compound & functional & remark & n-type barrier height [eV] \\
\hline
TiAl3/Si(001) & ML-r2SCAN with HSE06 band edges & this method failed a lab check & 0.30 \\
Pt3Pb/GaN(10-10) & ML-r2SCAN with HSE06 band edges & this method failed a lab check & 1.49 \\
Na/α-Ga2O3(0001) & ML-r2SCAN with HSE06 band edges & this method failed a lab check & 0.31 \\
RhTe2 on GaSb(001) & ML-r2SCAN with HSE06 band edges & this method failed a lab check & 0.49 \\
Gd3Si5 on CdS(10-10) & ML-r2SCAN with HSE06 band edges & this method failed a lab check; 4f levels left out & -0.06 \\
WB/Si(110) & ML-r2SCAN with HSE06 band edges & this method failed a lab check & 0.51 \\
LaGe/InAlAs2(110) & ML-r2SCAN with HSE06 band edges & this method failed a lab check & 0.35 \\
C49-TiSi2/GaSb(001) & ML-r2SCAN with HSE06 band edges & this method failed a lab check & 0.38 \\
Zr2Rh/AlGaAs2(001) & ML-r2SCAN with HSE06 band edges & this method failed a lab check & 0.73 \\
Lu on AlN(0001) & ML-r2SCAN with HSE06 band edges & this method failed a lab check & 2.50 \\
Co2B/Ge(110) & ML-r2SCAN with HSE06 band edges & this method failed a lab check & 0.49 \\
Mg2Er/β-Ga2O3(-201) & ML-r2SCAN with HSE06 band edges & this method failed a lab check; 4f levels left out & -0.32 \\
InBi/ZnSe(001) & ML-r2SCAN with HSE06 band edges & this method failed a lab check & 1.12 \\
Fe/AlP(001) & ML-r2SCAN with HSE06 band edges & this method failed a lab check & 0.68 \\
PdH on Ge(111) & ML-r2SCAN with HSE06 band edges & this method failed a lab check & 0.63 \\
TaCr2/Ge(111) & ML-r2SCAN with HSE06 band edges & this method failed a lab check & 0.57 \\